Estimates from a network trained on simulations for possibly hypothetical materials:

Compound  Symmetry  Case  Theory  Remark  Result
lithium indium diselenide  I-42d  -  ML-r²SCAN  -  ε_inf 5.3
bilayer ZrTeSe4  -  -  ML-r2SCAN+rVV10  this method failed a lab check  ideal work of separation 0.27 J/m2
Ga3Ag in contact with amorphous HfO2  -  -  ML-r²SCAN  a learned potential made the glass  work per unit area to separate the interface without relaxation 0.7 J/m2
potassium tungstate  C2/m  Cr_W  ML-r2SCAN with HSE06 band edges  further charges may be stable  acceptor level (0/1-) above E_v 4.4 eV